Neural-network predictions for known or invented materials (not first-principles results):

## ZnMgCaP<sub>2</sub> (Cmc2<sub>1</sub>, orthorhombic)
ML-r2SCAN+rVV10 and r2SCAN results
polaronic binding energy of a conduction electron: 27 meV

## MgSb<sub>2</sub>O<sub>6</sub> (magnesium antimonate) (P-31m, trigonal)
ML-r2SCAN meta-GGA results
polaronic binding energy of a conduction electron: 107 meV

## Ba<sub>3</sub>Si<sub>6</sub>Sn<sub>4</sub>P<sub>2</sub> (P-1, triclinic)
ML-r2SCAN meta-GGA results
polaronic binding energy of a conduction electron: 13 meV

## In<sub>3</sub>VP<sub>2</sub>O<sub>12</sub> (R-3m, rhombohedral)
ML-r2SCAN meta-GGA results
polaronic binding energy of a conduction electron: 311 meV

## Ag<sub>3</sub>Al<sub>3</sub>Mg<sub>6</sub>YSbTe<sub>15</sub> (Pmn2<sub>1</sub>, orthorhombic)
ML-r2SCAN+rVV10 and r2SCAN results
polaronic binding energy of a conduction electron: 27 meV

## ReSbO<sub>5</sub> (I-4, tetragonal)
ML-r2SCAN meta-GGA results
polaronic binding energy of a conduction electron: 206 meV

## Be<sub>3</sub>MgS<sub>4</sub> (P-43m, cubic)
ML-r2SCAN+rVV10 and r2SCAN results
polaronic binding energy of a conduction electron: 52 meV

## Ga<sub>2</sub>TiCaO<sub>6</sub> (C2/m, monoclinic)
ML-r2SCAN meta-GGA results
polaronic binding energy of a conduction electron: 285 meV

## BiAgSc<sub>4</sub>O<sub>8</sub> (R3m, rhombohedral)
ML-r2SCAN+rVV10 and r2SCAN results
polaronic binding energy of a conduction electron: 164 meV

## WTmO<sub>4</sub>Br (Cc, monoclinic)
ML-r2SCAN meta-GGA results
polaronic binding energy of a conduction electron: 192 meV

## SmBN<sub>2</sub> (P-1, triclinic)
ML-r2SCAN meta-GGA results
polaronic binding energy of a conduction electron: 131 meV

## Li3CuGe2Te6 (Cc)
ML-r2SCAN+rVV10 and r2SCAN results
polaronic binding energy of a conduction electron: 11 meV

## Na<sub>2</sub>Si<sub>2</sub>AgSbP<sub>2</sub> (P-1, triclinic)
ML-r2SCAN+rVV10 and r2SCAN results
polaronic binding energy of a conduction electron: 15 meV

## LiAgBeAl2S5 (P21)
ML-r2SCAN meta-GGA results
polaronic binding energy of a conduction electron: 44 meV

## H<sub>14</sub>C<sub>19</sub>S<sub>2</sub>N<sub>6</sub>O<sub>4</sub> (Pn-3m, cubic)
ML-r2SCAN meta-GGA results
polaronic binding energy of a conduction electron: 120 meV

## Nb<sub>2</sub>Li<sub>13</sub>H<sub>9</sub>Se<sub>3</sub>O<sub>23</sub> (Cm, monoclinic)
ML-r2SCAN meta-GGA results
polaronic binding energy of a conduction electron: 362 meV